HgZnS4C4N4 (space group I-4, #82), at 300 K by ML-r2SCAN → monoisotopic lattice thermal conductivity 0.57 W m-1 K-1
SnMn2TeS2 (010) (space group Cm, #8) by ML-r2SCAN+rVV10 → surface formation energy 0.49 J m-2
GaAc3O (space group Pm-3m, #221) by ML-r2SCAN → room-temperature resistivity 37.5 μΩ·cm
V3Ge/AlN (000-1) interface by ML-r2SCAN → interfacial energy 2.39 J m-2
non-crystalline 77.1SnO2–20.5In2O3–2.4SiO2 (mol%) by ML-r2SCAN+rVV10 (remark: a learned potential made the glass) → volumetric mass density 6.61 g/cc
non-crystalline 53MgO–28TiO2–19SiO2 (mol%) by ML-HSE06 (remark: a learned potential made the glass) → predicted energy gap including band tails 4.52 eV
V2B3 on InAlAs2(110) by ML-r2SCAN → interfacial energy 1.90 J m-2
Ga3InIr2Ca2 (space group Cm, #8) by ML-r2SCAN → formation energy per atom -0.63 eV atom⁻¹
CsGe4SbRh6S19 (space group C2/m, #12) by ML-r2SCAN → mean linear CTE at 300 K 10.1 ×10⁻⁶ K⁻¹
amorphous SiO2/HfO2 interface modified by an oxide layer of 50 at.% Nd and 50 at.% Lu on a cation basis by ML-r2SCAN (remark: a learned potential made the glass; this method failed a lab check; the HfO2 is largely crystalline) → ΔVth -0.416 V
WTi3N6 (space group Iba2, #45) by ML-HSE06 → predicted bandgap energy 1.57 eV
Cu3RuSc4 (space group P4/mmm, #123) by ML-r2SCAN → predicted bandgap energy 0.00 eV
Ag (100) on K2Pt (110) by ML-r2SCAN+rVV10 with HSE06 band edges (remark: this method failed a lab check) → electron Schottky barrier 0.45 eV
Li4BaPd2 (space group P42/mnm), (111) surface by ML-r2SCAN → surface formation energy 0.61 J m-2
SbNH3F6 (space group C2/c, #15) by ML-r2SCAN and r2SCAN+rVV10 → static relative permittivity 4.60
largely disordered RuW/a-HfSiO4 gate stack, interfacial oxygen 2 nm⁻² by ML-r2SCAN (remark: a learned potential made the glass) → unrelaxed work of separation 1.67 J m-2
Cu4ZnMg7F24 (space group P2_1/c, #14) by ML-r2SCAN → formation energy per atom -3.07 eV atom⁻¹
In4RhBa (001) (space group Pmma, #51) by ML-r2SCAN → E_vac − EF 2.64 eV
ZrNi2Ga on CdTe(001) by ML-r2SCAN → interfacial energy 0.30 J m-2
GaMo4O8 (space group F-43m), Ga and Mo on each other's sites, charge: 0 by ML-r2SCAN → site-exchange energy for two neighboring atoms 2.44 eV
Zn4MgO5 (space group Imm2, #44) by ML-r2SCAN → formation energy per atom -1.87 eV atom⁻¹
amorphous Ca84Ni16 oxide by ML-r2SCAN (remark: a learned potential made the glass) → ε(0) 13.7
AuCdFrS2 (space group Cmme, #67) by ML-r2SCAN+D4 → lattice contribution to the thermal conductivity at 300 K (directional average, single isotope per element, r2SCAN + BTE) 0.71 W m-1 K-1
Au3Cu/AlGaAs2 (001) interface by ML-r2SCAN with HSE06 band edges (remark: this method failed a lab check) → electron Schottky barrier 1.08 eV
amorphous HfO2 on Ga2AsP by ML-r2SCAN with hybrid band edges (remark: a learned potential made the glass; this method failed a lab check) → conduction band offset Ec(HfO2) − Ec(Ga2AsP) 1.68 eV
C22H38F6MnN8O4As (space group P-1, #2) by ML-HSE06 → predicted bandgap energy 3.36 eV
CaCu5Ta2Rh12 (space group Pn-3) by ML-r2SCAN → K0 213 GPa
Ti6Hf6Dy5N14 (001) (space group Imm2, #44) by ML-r2SCAN → E_vac − EF 2.51 eV
Ta3Ir/a-HfO2 gate stack by ML-r2SCAN (remark: a learned potential made the glass; this method failed a lab check) → eWF 3.77 eV
IrSb2 (space group P2_1/c, #14) by ML-HSE06 → high-frequency dielectric constant ε∞ 19.2
Ge0.6875Si0.3125/Ge heterojunction, coherently strained to (110)-oriented Al0.5625Ga0.4375As by ML-HSE06 + SOC (remark: this method failed a lab check) → conduction band offset Ec(Ge) − Ec(Si0.3125Ge0.6875) 0.03 eV
film of MgBr2 (0001) on FeSi (110) by ML-r2SCAN+rVV10 with HSE06 band edges → valence band offset Ev(MgBr2) − Ev(FeSi) -2.36 eV